A fitted model's guesses for materials that may not exist (not simulated directly)

formula  functional  remark  ΔE_form [eV/atom]
amorphous Si71Sr16Ta13 oxide  ML-r2SCAN meta-GGA  a learned potential made the glass  -3.0